Estimates, from a fitted model

For each compound: ML-estimated a-axis lattice constant [nm]; ML-estimated melting temperature [K]; ML-estimated volume per atom V₀ [Å³]; ML-estimated shear modulus G [GPa]
rhombohedral La3Fe7B2 (R-3m): 0.5476, 1390, 15.7, 40
cubic Rb2MnBr6 (Fm-3m): 1.003, 749, 31, 6.9
rhombohedral NaPrTe0.2Se1.8 (R-3m): 0.4464, 1537, 28, 23
tetragonal LuCo2O4 (I41/a): 0.822, 2005, 10.7, 73
cubic NaSF6 (Fm-3m): 0.837, 391, 15.0, 6.3
hexagonal Ho8Se3BrO25 (P63): 0.809, 1603, 13.3, 47
hexagonal CaCo3B2 (P6/mmm): 0.5049, 1768, 11.1, 110
K0.4Sr0.6Os2As2 (I4/mmm): 0.4255, 1792, 20, 42
hexagonal Nb4Te8Ni (P63/mmc): 0.733, 1458, 25, 31
CrVGe (P-62m): 0.6014, 1603, 13.4, 80
cubic Ti0.9Zr0.1C (Fm-3m): 0.4781, 3212, 10.8, 190
hexagonal Sr6Y2Ti4O17 (P63/mmc): 0.5376, 2156, 13.5, 79
tetragonal LuCuAsS (P4/nmm): 0.3808, 1535, 18.0, 44
cubic Tb3Sc5O12 (Ia-3d): 1.244, 2436, 12.6, 90
As3Cd5S12Cl (P63/m): 1.024, 925, 24, 15
tetragonal MgAg2Se2 (I4/mmm): 0.4357, 1265, 21, 20